According to an ML model of a dielectric-dependent hybrid + SOC, the Sr₀.₅Ca₀.₅HfO₃–KNbO₃ heterointerface on a (001) SrTiO₃ substrate (remark: this method failed a lab check) has a CBM of KNbO₃ relative to Sr₀.₅Ca₀.₅HfO₃ of -3.24 eV.
At the ML-DFT (r2SCAN) level, a (101̄0)-oriented PrZn₂Al₃ surface in #191 shows a work function of 3.46 eV.